Predictions of a model fitted to DFT (not calculations)

1. TlVMo3O10 in P-1: ML-r²SCAN shifted to the HSE06 gap efficiency of an ideal solar cell 0.5 μm thick by direct absorption 12.7 %